Predictions of a model fitted to DFT for possibly hypothetical materials (not first-principles results).

[ML-r²SCAN+rVV10] amorphous indium-silicon-tellurium (74 at.% In, 6 at.% Si and 20 at.% Te) (remark: a learned potential made the glass): mass density (ρ) = 6.11 g/cm^3